Q: What does ML-HSE06 give for FrRbAt2O6 (Pm)?
A: The estimated E_gap is 2.66 eV.

Task: estimate the ML-HSE06 result for AgZnVO4 (I-4).
Answer: estimated E_gap 3.62 eV

Task: estimate the ML-HSE06 result for ordered La3AsTe0.5Se1.5 (C2/m).
Answer: estimated E_gap 0.00 eV

Task: estimate the ML-HSE06 result for copper niobium oxide (CuNb2O6) (Pbcn).
Answer: estimated E_gap 3.72 eV

Task: estimate the ML-G0W0 with spin-orbit coupling result for lutetium aluminum oxide (LuAl3O6) (Iba2).
Answer: estimated E_gap 7.12 eV

Q: What does ML-HSE06 give for magnesium zirconium hydride (MgZrH6) (P41212)?
A: The estimated E_gap is 3.19 eV.

Task: estimate the ML-HSE06 result for Sc(NH3)(NH2)F2 (P21/c).
Answer: estimated E_gap 6.54 eV

Task: estimate the ML-HSE06 result for CrSn3Ge8Te12 (P-62m).
Answer: estimated E_gap 0.00 eV